Approximate values: calculated results with some random noise added.

For S for Si in plane 4 (site 1, with 4 Si as neighbours) at a contact of amorphous Ti0.50Si0.50 on Si, wide sample 9, approximate HSE06 + spin-orbit coupling gives the segregation energy relative to the bulk as -0.44 eV.
Density functional theory with approximate PBE0 puts the binding energy ((La_Hf-La_Hf)[2+] formed from La_Hf[1+] + La_Hf[1+], positive = bound) for a defect pair of La substituting for Hf and La substituting for Hf in orthorhombic HfO2 (Pca21) (remark: the host may rearrange around La_Hf–La_Hf(+2); the host may rearrange around La_Hf(+1)) at about 0.20 eV.
Property: binding energy (neutral pair from neutral constituents, positive = bound); system: B on Si's site next to Hf on Si's site in α-quartz SiO2 (P3221); approximate HSE06 value: about 0.62 eV.
Here the metastable (1-/2-) CTL above the VBM for a defect pair of F substituting for O and a missing Hf atom in hafnon (HfSiO4) is given by approximate r²SCAN as 0.62 eV.
For a system consisting of C migration by the interstitial mechanism in YOF (R-3m, rhombohedral, charge -2) (remark: At the highest saddle the closed shell isn't the lowest electronic state), the approximate HSE06 migration barrier within the (0 0 1) plane is about 2.3 eV.
For the highest saddle-point energy for solute jumps for the N–vacancy pair moving on the C sublattice in diamond-cubic C (charge state -1, unpaired electrons: 2) (remark: If the spin changes on the way, to 0 unpaired electrons, the barrier in r2SCAN could be as low as 5.76 eV; If the spin changes on the way, to 0 unpaired electrons, the barrier in HSE06 could be as low as 6.05 eV, or lower if opposite spins part), the approximate HSE06 value is 5.3 eV.
The approximate r²SCAN value of the 3D migration energy barrier Em for the P–vacancy pair moving on the As sublattice in zinc-blende GaAs (charge state -1) is 2.8 eV.
The short answer is that the approximate r2SCAN+rVV10 with HSE06 band edges n-type Schottky barrier height for the Au (001)/baddeleyite-structured ZrO2 (111) interface is about 1.84 eV.
Next is Ta migration by the interstitial mechanism in HfO2 (P21/c, monoclinic, charge +2, unpaired electrons: 1), where approximate r²SCAN puts the Em along [1 0 1] at 3.09 eV.
Entry for Ga on Al's site next to a vacancy of Al in alpha-Al2O3 (R-3c) (remark: Ga_Al–v_Al(+2) can rearrange into a lower defect; Ga_Al–v_Al(+1) can rearrange into a lower defect; Ga_Al–v_Al can rearrange into a lower defect): approximate HSE06 (2+/1+) CTL above the VBM = 0.82 eV.
Question: For a pyrite-type RuSe2 (100)/SiC (100) [F-43m] junction, what is the valence-band edge of the film above that of the substrate in approximate r2SCAN+rVV10 with HSE06 band edges? Answer: about 1.14 eV.
In the case of a defect pair of Be substituting for Al and Ti substituting for Al in wurtzite AlN, the binding energy ((Be_Al-Ti_Al)[1-] formed from Be_Al[1-] + Ti_Al[0], positive = bound) from approximate r²SCAN is about 0.1 eV.
The approximate r2SCAN+rVV10 with HSE06 band edges conduction-band edge of the film above that of the substrate for a tetragonal BiOF (001)/tetragonal BaTiO3 (100) junction is about -0.31 eV.
